HfS$_{2}$ (#166), substitutional As on the S site (As$_\text{S}$), in the growth that favours it most | ML-r2SCAN+rVV10 with HSE06 band edges (remark: further charges may be stable) | defect formation energy at the valence band maximum (q = +1): 1.28 eV
Sr7Zr(BO3)6 (R-3), Nb on Zr's site, in the growth that favours it most | ML-r2SCAN with HSE06 band edges (remark: further charges may be stable) | defect formation energy at the valence band maximum (q = +1): -2.32 eV